Properties predicted by machine learning for materials that may not exist

When WPt2Au (P4/mmm) is calculated with ML-r2SCAN meta-GGA, the universal elastic anisotropy (AU) is 0.68.

When Fe2Si2NiIrPd12 (P4/mmm) is calculated with ML-r2SCAN meta-GGA, the universal elastic anisotropy (AU) is 0.64.

When Ca2MgCu (Amm2) is calculated with ML-r2SCAN meta-GGA, the universal elastic anisotropy (AU) is 1.11.

We ran ML-r2SCAN+rVV10 on B6H2P6O2 (P2/m) and found that its universal elastic anisotropy (AU) is 5.3.

We ran ML-r2SCAN meta-GGA on Ba3Li2CuP3 (Pna21) and found that its universal elastic anisotropy (AU) is 0.199.

We ran ML-r2SCAN meta-GGA on Ca2BiO4 (P4/mmm) and found that its universal elastic anisotropy (AU) is 0.82.

We ran ML-r2SCAN meta-GGA on AlGeO3 (P-31m) and found that its universal elastic anisotropy (AU) is 1.27.

When Zr2TiCo4Sb4 (I-42m) is calculated with ML-r2SCAN meta-GGA, the universal elastic anisotropy (AU) is 0.041.